crystal; space group; method; interband ε2 averaged over 800–2500 nm
YMg15InCuRh7; Pmm2; ML-DFT (r2SCAN); 41.6
CaLaGe2; Amm2; ML-DFT (r2SCAN); 16.1
SnCeGe; Cmcm; ML-DFT (r2SCAN); 37.5
Co2Mn; Immm; ML-DFT (r2SCAN); 29.5